Properties predicted by machine learning for known or invented materials (not first-principles results).

Task: estimate the ML-r2SCAN result for La8Ir4Ag [#166].
Answer: predicted energy gap 0.00 eV